Estimated by a model fitted to DFT

Fm-3m TaN(100) on Fm-3m Ca(100) by ML-r2SCAN+rVV10 => work of interfacial separation 1.4 J m-2